# Estimates from a network trained on simulations for known or invented materials

Calculations on orthorhombic CoMg2O8V2 (Cmce, no. 64) with ML-r2SCAN+U, with HSE06's ε∞ yield a static dielectric constant κ of 9.3.
With ML-r2SCAN meta-GGA, we obtain for monoclinic Ge2O7SrTi (C2, no. 5) a static dielectric constant κ of 17.2.
With ML-r2SCAN+rVV10, we obtain for monoclinic P15S2 (P2_1/c, no. 14) a static dielectric constant κ of 9.3.
With ML-r2SCAN meta-GGA, we obtain for rhombohedral KPd2S3 (R-3m, no. 166) a static dielectric constant κ of 11.4.
Calculations on monoclinic Au3P11 (Cm, no. 8) with ML-r2SCAN meta-GGA yield a static dielectric constant κ of 14.4.
With ML-r2SCAN meta-GGA, we obtain for triclinic Hf3O12Sc4 (P1, no. 1) a static dielectric constant κ of 23.9.
With ML-r2SCAN meta-GGA, we obtain for MgAc3SiAs5 (P2221) a static dielectric constant κ of 25.2.
Calculations on BaMgH3F (Cmcm) with ML-r2SCAN0 yield a static dielectric constant κ of 11.0.
Calculations on K2Ra3Mo3H2O14 (P212121) with ML-r2SCAN meta-GGA yield a static dielectric constant κ of 10.8.
Calculations on orthorhombic LiO32ScTi15 (Pmm2, no. 25) with ML-B3LYP yield a static dielectric constant κ of 30.8.
Calculations on rhombohedral Al30HfO24Te24W (R32, no. 155) with ML-r2SCANh yield a static dielectric constant κ of 8.1.
With ML-r2SCAN and r2SCAN+rVV10, we obtain for In2Fe2SnSe8 (P-1) a static dielectric constant κ of 15.3.
With ML-r2SCAN+U and HSE06, we obtain for rhombohedral MnO8S2Sr (R-3, no. 148) a static dielectric constant κ of 10.5.
Calculations on monoclinic Ge6O47Si18 (P2, no. 3) with ML-r2SCAN meta-GGA yield a static dielectric constant κ of 5.02.
Calculations on cubic F6RhYb (Fm-3m, no. 225) with ML-r2SCAN meta-GGA yield a static dielectric constant κ of 5.75.
With ML-r2SCAN and r2SCAN+rVV10, we obtain for orthorhombic C3HO6Tb (Pnma, no. 62) a static dielectric constant κ of 6.6.
With ML-r2SCAN meta-GGA, we obtain for rhombohedral O6PrSbSr2 (R-3, no. 148) a static dielectric constant κ of 20.1.
Calculations on triclinic MgNiO12Sr4U2 (P-1, no. 2) with ML-r2SCAN+U, with HSE06's ε∞ yield a static dielectric constant κ of 15.4.
Calculations on monoclinic AuF4Tl (C2/c, no. 15) with ML-r2SCAN and r2SCAN+rVV10 yield a static dielectric constant κ of 8.7.
With ML-r2SCAN meta-GGA, we obtain for hexagonal Ba4Na2O9 (P6/m, no. 175) a static dielectric constant κ of 12.5.
With ML-PBE0, we obtain for BaMg5O6 (C2/m) a static dielectric constant κ of 21.1.
Calculations on monoclinic F5GaZr (C2/c, no. 15) with ML-r2SCAN and HSE06 yield a static dielectric constant κ of 16.9.
With ML-r2SCAN meta-GGA, we obtain for tetragonal LiNbO3 (P4mm, no. 99) a static dielectric constant κ of 26.0.
Calculations on trigonal LaNbS6Zr (P312, no. 149) with ML-PBE0 yield a static dielectric constant κ of 57.0.